Neural-network predictions for possibly hypothetical materials (not first-principles results)

Ti2NiPdSn2 [No. 6] was studied in ML-DFT-HSE06, where its predicted band gap equals 0.6 eV.
A vacancy on the oxygen sublattice in Mg3SnO2(PO4)2 [No. 14] was studied in ML-DFT-HSE06 (remark: further charges may be stable), where its transition level above valence band (+1/0) equals 2.7 eV.
Fm-3m AgBr(100) on Fm-3m ThSe(100), fit 2 was studied in ML-r2SCAN+rVV10 (remark: this method failed a lab check), where its work of separation equals 1.3 J/m².
amorphous 39.5La2O3·36Ta2O5·24.6MgO was studied in ML-r2SCAN+rVV10 (remark: a learned potential made the glass), where its density equals 6.9 g/cm³.
Ba4Pt2HfTiO12 [No. 166] was studied in ML-DFT-HSE06, where its predicted band gap equals 3.4 eV.
Within ML-HSE06 + SOC, the junction between InP and AlAsSb (Sb content 75%), coherently strained to (110)-oriented InP (remark: this method failed a lab check) is found to have an electron barrier from the first layer into the second of 0.5 eV.
a-As10Sb23S67 was studied in ML-DFT-HSE06 (remark: a learned potential made the glass), where its predicted gap without tail states equals 2.2 eV.
Within ML-r2SCAN+rVV10, Rb2K2TeS [No. 99] is found to have a mean electron effective mass of 0.3 m_e.
Within ML-DFT-r2SCAN, Si2Ni4BAs6Pt8 [P-4m2] is found to have a bulk modulus of 174 GPa.
Ru (0001)/SrSnO3 (001) (orthorhombic perovskite type) was studied in ML-r2SCAN+rVV10 with HSE06 band edges, where its electron barrier equals 0.3 eV.
Within ML-DFT-r2SCAN, Ba4AuGa [No. 15] is found to have a formation energy of -0.4 eV/atom.
Within ML-DFT-r2SCAN, V8PtPd2 [C2/m] is found to have a formation energy of -0.2 eV/atom.
Within ML-r2SCAN+rVV10, Sn (100)/YF3 (001) (β-YF3 type) (remark: this method failed a lab check) is found to have a work of separation of 0.4 J/m².
the junction between GaAs and AlAsSb (Sb content 50%), coherently strained to (001)-oriented InP was studied in ML-HSE06 + SOC (remark: this method failed a lab check), where its hole barrier from the first layer into the second equals 0.2 eV.
Cs6Zn23Cd8Ag4Te32 [No. 1] was studied in ML-r2SCAN+rVV10, where its shear modulus equals 16 GPa.
amorphous Ti79Ba13B8 alloy was studied in ML-DFT-r2SCAN (remark: a learned potential made the glass; the modulus is about 15% above a fully relaxed glass's), where its Young's modulus equals 54 GPa.
Within ML-DFT-r2SCAN, amorphous Hf63Al32Zn5 alloy (remark: a learned potential made the glass; the modulus is about 15% above a fully relaxed glass's) is found to have a Young's modulus of 115 GPa.
amorphous In89Al11 oxynitride with 61% N was studied in ML-r2SCAN with HSE06's shift (remark: a learned potential made the glass; this method failed a lab check), where its predicted Tauc gap equals 1.6 eV.
Within ML-r2SCAN+rVV10 with HSE06 band edges, a V5Si3 (100) [I4/mcm]/MgCN2 (01-12) [R-3m] stack, lattice match 2 (remark: this method failed a lab check) is found to have an electron barrier of 1.7 eV.
Within ML-DFT-r2SCAN, K2SO4 [No. 14] (remark: without LO-TO splitting) is found to have a highest zone-center phonon frequency of 1161 cm-1.
a-As19Se69S12 was studied in ML-r2SCAN+D3 (remark: a learned potential made the glass), where its formation energy equals 0.0 eV/atom.
A pair of Sr_In and In_Sr antisite defects in SrIn2O4 [No. 14] (charge: 0) was studied in ML-DFT-r2SCAN, where its energy to exchange two nearby atoms equals 1.2 eV.
HfCo2Be [No. 225] was studied in ML-DFT-r2SCAN, where its shear modulus equals 75 GPa.
Pm-3m TiRu(100) on R3m BaTiO3(11-20) was studied in ML-r2SCAN+rVV10 with HSE06 band edges (remark: this method failed a lab check), where its electron barrier equals 0.3 eV.